Machine-learning estimates, not calculations

At the ML-predicted r2SCAN+rVV10 level, a Ho₂O₂Se(0001)/AlP(111)B stack shows a W_sep of 1.14 J m-2.

At the ML-predicted r2SCAN+rVV10 level, Ca(111) on Sb2O3(100) (valentinite structure) (remark: this method failed a lab check: a work of adhesion's change between two substrates) shows a W_sep of 0.76 J m-2.

At the ML-predicted r2SCAN+rVV10 level, I4/mmm In(001) on P63/mmc BaAgP(0001) (remark: this method failed a lab check: work of separation) shows a W_sep of 0.93 J m-2.

According to ML-predicted r2SCAN+rVV10, an Ag₃PS₄(100)/BaZrN₂(001) stack has a W_sep of 1.12 J m-2.

At the ML-predicted r2SCAN+rVV10 level, a HfC(100)/Pd₃S(001) stack shows a W_sep of 2.47 J m-2.

According to ML-predicted r2SCAN+rVV10, a Cr₅B₃(001)/Co₂MnAl(100) stack has a W_sep of 6.25 J m-2.

According to ML-predicted r2SCAN+rVV10, a CsGeI₃(112̄0)/LaYO₃(100) stack has a W_sep of 0.45 J m-2.

According to ML-predicted r2SCAN+rVV10, a TbHg(100)/KErTe₂(0001) stack (remark: this method failed a lab check: work of separation) has a W_sep of 0.92 J m-2.